Predictions of a model fitted to DFT.

ML-r²SCAN+rVV10 predicts that SnSe monolayer contacted by Sn(101) has a unrelaxed work of separation of 0.54 J/m².

ML-r²SCAN with HSE06 band edges predicts that Ni2B on InAlP2(001) (remark: this method failed a lab check) has an electron barrier of 1.16 eV.

ML-r2SCAN gives KRbBa2H12Rh2 in Amm2, #38 a hole mass of 10.7 m_e.

ML-r²SCAN+U gives Cu4Ni3Fe3W2O16 in Cm an estimated band gap of 0.81 eV.

ML-HSE06 gives ZrGe3O8 in C2/m, #12 an estimated band gap of 4.12 eV.

ML-r2SCAN gives Sr4Hf3Ni2O12 in P-3m1, #164 a shear modulus of 81 GPa.

ML-HSE06+D3 gives YBO3 in R-3 an estimated band gap of 6.93 eV.

ML-r²SCAN+rVV10 predicts that CsPbH3 in R3m, #160 has an energy of formation of -0.18 eV per atom.

ML-r2SCAN predicts that a HfNb gate electrode on a-Al2O3 (remark: a learned potential made the glass; this method failed a lab check) has an effective work function of 3.71 eV.

ML-r²SCAN+rVV10 gives Cs3LiZn3Ag2Se6 in P21/m, #11 (remark: without LO-TO splitting) a top optical phonon of 323 cm⁻¹.

ML-r²SCAN with HSE06 band edges gives interstitial Al in InAl3N4 in Cm (in the growth that favours it most) (remark: further charges may be stable) a formation energy with Fermi level in mid gap of 5.78 eV.

ML-r²SCAN+rVV10 with HSE06 band edges predicts that the point defect H_i in YMnInS3 in Pnma, #62 (remark: further charges may be stable) has a transition level above valence band (+1/0) of 1.00 eV.